Calculated results with some random noise added

compound	space group	system	method	remark	result
bulk hexagonal BN	-	complex of carbon at a nitrogen site and a C_N substitution	approximate HSE06	-	binding energy of the pair in charge state -1 0.1 eV
HfZrO4	Pc	Ta_Hf-V_O pair, an ordered alloy	approximate HSE06	some electrons of Ta_Hf–v_O(-5) may be the host's own; Ta_Hf–v_O(-5) may not be converged; some electrons of Ta_Hf(-4) may be the host's own	binding energy at E_F = the conduction band's bottom 0.32 eV
β-Ga2O3	-	nearest-neighbour configuration of In on the Ga sublattice and a single S atom replacing O	approximate HSE06	-	binding energy (positive if they attract) (between neutral defects) 0.13 eV
4H-SiC	-	O replacing a C atom beside Be in place of one Si atom	approximate HSE06	-	pair binding energy for a Fermi level at the conduction band's bottom 1.75 eV
rutile TiO2	-	Ga on Ti's site next to Nb on Ti's site	approximate HSE06	sensitive to the host's soft mode	E_B (neutral) 2.94 eV
zinc-blende GaAs	F-43m	Cu_Ga-In_Ga complex	approximate HSE06	-	Fermi-level-dependent binding energy at mid-gap -0.44 eV
monoclinic HfO2	-	Ta_Hf-Y_Hf pair	approximate HSE06	-	binding energy of the +1 complex 0.16 eV
monoclinic ZrO2	-	C on O's site next to Hf on Zr's site	approximate HSE06	-	energy released by the reaction C_O(+3) + Hf_Zr(0) → C_O–Hf_Zr(+3) 0.14 eV
α-quartz SiO2	-	S_O substitution beside substitutional C on the Si sublattice	approximate HSE06	C_Si–S_O can rearrange into a lower defect	neutral binding energy 0.97 eV
cubic Sc2O3	-	nearest-neighbor pair of a V_O vacancy and Mg substituting for Sc	approximate HSE06	-	equilibrium binding energy at mid-gap 1.13 eV
diamond	-	Si substituting for C as a nearest neighbour of the Al_C substitutional defect	approximate HSE06	-	binding energy with the Fermi level at mid-gap -3.39 eV
wurtzite AlN	-	H interstitial next to an extra, interstitial H atom	approximate HSE06	-	binding energy (positive if they attract) (H_i(-1) + H_i(-1) → H_i–H_i(-2)) -0.56 eV
quartz-type GeO2	-	empty O lattice site directly beside the Ge vacancy	approximate HSE06	v_Ge–v_O can rearrange into a lower defect; v_Ge can rearrange into a lower defect	charge-conserving binding energy for v_Ge(-2) + v_O(0) → v_Ge–v_O(-2) 3.16 eV
rhombohedral LaAlO3	R-3c	V_Al-V_O pair	approximate HSE06	-	pair binding energy for a Fermi level at the conduction band's bottom 0.48 eV
wurtzite ZnO	P63mc	single Cl atom replacing O in the first coordination shell of substitutional Cu on the Zn site	approximate HSE06	-	Fermi-level-dependent binding energy at mid-gap 0.08 eV
alpha-Al2O3	-	nearest-neighbour configuration of a single C atom replacing O and Hf at a site normally held by Al	approximate HSE06	-	binding energy of the pair in charge state +3 -0.58 eV
sinoite (Si2N2O)	-	first-neighbour pair formed by Al at a site normally held by Si and one C atom in place of a host N atom	approximate HSE06	-	neutral binding energy -0.17 eV
InGaZnO4	P2/m	Zn vacancy beside Ga on the Zn site, an ordered alloy	approximate HSE06	-	equilibrium binding energy at the conduction band's bottom 0.86 eV
germanium	-	In substituting for Ge and substitutional As on the Ge site on neighbouring sites	approximate HSE06	-	binding energy of the pair in charge state 0 0.67 eV
wurtzite GaN	-	one B atom in place of a host Ga atom and the C-on-N substitution on neighbouring sites	approximate HSE06	B_Ga–C_N(+3) has rearranged away from the named sites; the host may rearrange around C_N(+3)	binding energy for B_Ga(0) + C_N(+3) → B_Ga–C_N(+3) 2.37 eV
diamond cubic Si	-	Ga_Si substitutional defect next to the H_i defect	approximate HSE06	-	binding energy with pair and constituents neutral 1.33 eV
bulk 2H-MoS2	-	O_S-Ti_Mo complex	approximate HSE06	-	binding energy (positive if they attract) (O_S(0) + Ti_Mo(-1) → O_S–Ti_Mo(-1)) 0.63 eV
bixbyite Y2O3	-	interstitial O paired with a single Ge atom replacing Y at nearest-neighbour distance	approximate HSE06	-	charge-neutral pair binding energy 2.13 eV
bixbyite In2O3	-	Ge on In's site next to Si on In's site	approximate HSE06	-	binding energy (Fermi level at mid-gap) -0.16 eV
rutile SnO2	P42/mnm	Zn substituting for Sn next to one Al atom in place of a host Sn atom	approximate HSE06	the host may rearrange around Al_Sn–Zn_Sn(0)	neutral-state association energy 1.05 eV